Estimates, from a fitted model

For each compound: ML-estimated a-axis length [Å]; ML-estimated thermal conductivity [W/(m K)]
Pd$_{0.38}$Ag$_{0.62}$ (Fm$\bar{3}$m, No. 225): 4.29 233
Ag$_{6.13}$PS$_{4.2}$O$_{1.05}$Cl$_{0.87}$ (F$\bar{4}$3m, No. 216): 10.7 0.272
Rb$_{2}$InH$_{6}$ (Fm$\bar{3}$m, No. 225): 9.3 1.58
Cu$_{0.18}$Zr$_{0.85}$Ge$_{0.15}$Se$_{2}$ (P$\bar{3}$m1, No. 164): 7.9 1.11
Fe$_{0.18}$Mn$_{0.82}$Al$_{2}$O$_{4}$ (Fd$\bar{3}$m, No. 227): 8.4 7.6
SmRhAl3 (I4/mmm): 5.81 15.0
TbAs$_{12}$Os$_{4}$ (Im$\bar{3}$, No. 204): 8.4 3.42
Cu2MgSnSe4 (I-42m): 5.79 2.56
SiSb0.01C0.99 (P63mc): 3.10 210
Ga7Ir8 (P213): 5.38 13.0
LuCu$_{3}$V$_{4}$Ti$_{12}$ (Im$\bar{3}$, No. 204): 9.4 5.6
EuFe$_{2}$As$_{1.35}$P$_{0.65}$ (I4/mmm, No. 139): 3.95 3.07
TbPdPb (F$\bar{4}$3m, No. 216): 7.4 10.8
Y3Sn7Ru (P63/mmc): 8.5 9.0
Ti4.74Zr0.26Sn3 (P63/mcm): 8.2 3.63
CeMg$_{2}$Ga$_{9}$ (P6$_{3}$/mmc, No. 194): 5.48 18.1
BaHo$_{0.08}$Pr$_{0.92}$FeMnO$_{5.49}$ (P4/mmm, No. 123): 4.01 3.50
ScB$_{4}$Pd$_{4}$ (P4$_{2}$/nmc, No. 137): 6.4 17.7
MnCo$_{2}$O$_{3}$ (P6$_{3}$mc, No. 186): 3.91 5.8
SrHg$_{3}$ (Fm$\bar{3}$m, No. 225): 6.5 18.6
Mg0.0714Zn0.6426Ga0.195S (F-43m): 5.78 4.60
MoSi (P213): 5.34 19.6
CsZn4Al4B12O28 (P-43m): 8.0 7.9
Ni$_{0.16}$Cu$_{0.84}$Co$_{2}$S$_{4}$ (Fd$\bar{3}$m, No. 227): 9.7 4.98
Lu$_{2}$CoH$_{5}$ (P4/ncc, No. 130): 6.3 9.3
Zr$_{0.0136}$Ce$_{0.0204}$Mo$_{0.816}$B$_{2}$ (P6/mmm, No. 191): 3.33 45.9
CeBrAl$_{4}$Ge$_{2}$ (P4/mmm, No. 123): 4.40 13.7
Sm$_{4}$V$_{6}$O$_{21}$ (I2$_{1}$3, No. 199): 8.0 3.37
Mo$_{0.94}$Re$_{0.06}$ (Im$\bar{3}$m, No. 229): 3.84 99
MnCrDyNi (Fm$\bar{3}$m, No. 225): 6.4 3.37
AlBiCdO$_{4}$ (R$\bar{3}$m, No. 166): 7.2 2.23
LuSi$_{3}$ (Pm$\bar{3}$m, No. 221): 4.26 28.6